crystal & symmetry & theory & hole polaron binding [meV] \\
\hline
KCuPdS5 & P21/m & ML-DFT (r2SCAN) & 24 \\
NaNiIO$_6$ & P312 & ML-DFT (r2SCAN) & 194 \\
Zn3Te2Se & P3m1 & ML-r2SCAN+rVV10 and r2SCAN & 17 \\
KNd2CuSe4 & P-31m & ML-DFT (r2SCAN) & 47 \\
BaCa4Te5 & C2/m & ML-r2SCAN+rVV10 and r2SCAN & 36 \\
Mg$_4$TeO$_7$ & F-43m & ML-DFT (r2SCAN) & 424 \\
Be2ScYO5 & P4 & ML-DFT (r2SCAN) & 300 \\
Mg$_2$MnBi$_{12}$Se$_{21}$ & P-3m1 & ML-r2SCAN+rVV10 and r2SCAN & 21 \\
Ba$_3$Ag$_2$S$_4$ & C2/m & ML-r2SCAN+rVV10 and r2SCAN & 76 \\
K$_4$Rb$_4$HfAs$_4$ & P2$_1$ & ML-DFT (r2SCAN) & 63 \\
SiSb & C2/m & ML-r2SCAN+rVV10 and r2SCAN & 1.6 \\
MgBe$_4$Se$_5$ & C2/m & ML-r2SCAN+rVV10 and r2SCAN & 54 \\
HgAl$_2$S$_4$ & P4/nbm & ML-r2SCAN+rVV10 and r2SCAN & 68 \\
VO(PO$_4$) (vanadium oxyphosphate) & P2$_1$/c & ML-DFT (r2SCAN) & 340 \\
AcPO$_3$ & P2$_1$/c & ML-DFT (r2SCAN) & 262 \\
Na$_2$O$_2$ (sodium peroxide) & P-62m & ML-DFT (r2SCAN) & 365 \\
Y$_2$(SnP$_2$)$_3$ & C2/m & ML-DFT (r2SCAN) & 16 \\
BaSrTeO$_3$ & C2/m & ML-DFT (r2SCAN) & 136 \\
Sr$_2$Ca$_3$P$_4$ & P2$_1$/c & ML-DFT (r2SCAN) & 46 \\
Li$_{10}$Hf$_2$Mg$_5$Ge$_3$O$_{20}$ & Pmn2$_1$ & ML-DFT (r2SCAN) & 450 \\
La$_2$O$_3$ (lanthanum(III) oxide) & P2$_1$/m & ML-DFT (r2SCAN) & 290 \\
Ca6EuMg5As8 & P-3m1 & ML-r2SCAN+rVV10 and r2SCAN & 55 \\
BaAlSnH & P3m1 & ML-DFT (r2SCAN) & 11 \\
Ca$_2$NBr (calcium nitride bromide) & R-3m & ML-DFT (r2SCAN) & 255 \\